crystal & space group & method & density-of-states mass of conduction electrons [mₑ] \\
\hline
NaMnV(PO4)2F2 & P1 & ML-r2SCAN+U & 5.1 \\
C$_{12}$H$_{22}$B$_{12}$Cl$_{12}$Bi$_{4}$ & P-1 & ML-r2SCAN+rVV10 & 3.2 \\